Estimates, from a fitted model

# ML-estimated energy gap [eV]; ML-estimated melting point [K]; ML-estimated total thermal conductivity [W/m·K]; ML-estimated indentation hardness [GPa]
K0.8Rb1.2SiSe3, 2.68 882 0.71 1.1
Tl2Cu1.94Ag0.06SnS4, 1.42 902 0.65 1.4
SnTa2S6, 1.01 1359 2.28 2.2
Cs2AgAsP12S34, 2.36 666 1.16 1.3
LaHO2, 5.35 1530 4.01 4.6
RbKZnS2, 3.75 1152 1.29 1.0
Cu3ZrS3.91Te0.09, 1.85 1343 2.09 3.1
Ag2In2Se3O, 1.28 1114 0.55 1.4
Dy2Se3, 1.82 1923 1.48 2.9
Ba5Ge2SO12, 4.75 1751 1.44 4.2
DyInO3, 3.65 2344 9.1 9
Mg2Ta1.4Nb0.6Co2O9, 2.62 1899 2.52 9
Sr3Al4Ni5O14, 2.64 1870 3.51 9
Li3CaTi0.4Zr0.6N3, 2.66 1513 3.85 7.1
Cs0.95K0.05Tl0.84Cl3, 2.54 679 0.483 0.79
EuAgSe2 (R-3m), 1.27 1388 0.95 1.3
Y2ZrSnO7, 4.83 2364 1.80 13
Ni2P2H4O9, 4.82 1080 4.02 5.0
Zn2TeWO7 (P2_1), 4.12 1186 1.27 5.1
Ca4SbAsO, 1.52 1815 1.66 3.9
Sr3ErRh0.8In0.2O6, 2.58 2019 1.51 7.7
Ba5Eu4Te4O7, 1.46 1792 1.84 3.2
ReBI4N2, 1.50 596 2.35 1.7
Pr3.4Gd0.6O3N2, 1.99 2020 1.78 7.8
KHgAs0.5Sb0.5, 0.11 811 1.02 1.2
La2Zr2S7, 1.62 1764 1.08 3.2
Li2ZnSiSe4, 3.08 1119 2.31 2.4
Bi1.73Sb0.27Te3, 0.16 856 1.20 0.9
BaSn3S7, 2.19 1195 0.82 2.0
Lu0.23Ho0.77VO4, 3.70 2019 6.6 7.0
Ir0.25Rh0.75I, 0.83 1018 7.3 1.8
EuAg2GeTe4, 1.07 990 0.58 1.4